Estimates for ideal, clean interfaces

Compound, Method, W_sep [J/m2]
I4/mcm Zr2Si(101) on Fm-3m Ir(100), ML-predicted r2SCAN+rVV10, 5.58
L21 Co2FeAl(111)/tetragonal Ti5Se4(100) stack, ML-predicted r2SCAN+rVV10, 2.75
R-3m PtCoO2(0001) on P63/mmc Tl(10-10), ML-predicted r2SCAN+rVV10, 3.2
α-Mg3Sb2(0001)/tetragonal AlInP2(100) [zincblende (110)] stack, ML-predicted r2SCAN+rVV10, 1